Surrogate-model predictions

4H-SiC, Cl_{C}–F_{C} pair
functional: ML-predicted hybrid DFT (HSE06)
remark: shallow levels aren't counted
transition level above valence band (+3/+2): 1.5 eV

alpha-quartz SiO2, As_{Si}–Re_{Si} pair
functional: ML-hybrid DFT (HSE06)
remark: shallow levels aren't counted
transition level above valence band (-1/-2): 7.08 eV

monoclinic HfO2, Al_{Hf}–O_{i} pair
functional: ML-predicted hybrid DFT (HSE06)
remark: shallow levels aren't counted
transition level above valence band (+2/+1): 0.38 eV

monoclinic ZrO2, Y_{Zr}–N_{i} pair
functional: ML-hybrid DFT (HSE06)
remark: shallow levels aren't counted
transition level above valence band (0/-2): 2.79 eV

HfZrO4 (Pc, #7), Si_{Zr}–Te_{O} pair, long-range-ordered alloy
functional: ML-hybrid DFT (HSE06)
remark: shallow levels aren't counted
transition level above valence band (0/-2): 5.21 eV